Learned estimates of DFT results for real and hypothetical materials (not calculations).

ML-r²SCAN run on Fe3PdSb12 [R3] finished: largest local spin moment inside an integration sphere = 1.59 Bohr magnetons
ML-r²SCAN run on Ca2Pd2Cu4P5 [I4/mmm] finished: electronic DOS at the Fermi energy = 0.239 per eV per atom
ML-r²SCAN run on V6SnIn [Pm-3] finished: DOS(EF) (with SOC) = 0.620 per eV per atom
ML-r²SCAN run on CaEu3Co [P63/mmc] finished: Young's modulus E = 26.0 GPa
ML-r²SCAN run on Al4Pd3Cu [R-3m] finished: ε″ (interband, 3 eV) = 10.7
ML-r2SCAN+rVV10 run on CaNiGa2 [Cmcm] finished: reflectance at 450 nm = 46.3 %
ML-r²SCAN run on Zr2Si [Pnma] finished: phonon free energy Fph(100 K) = 34.7 meV atom⁻¹
ML-r2SCAN+U shifted to the HSE06 gap run on PdO2 [I4/m] finished: index of refraction for c-polarized light (589 nm) = 3.16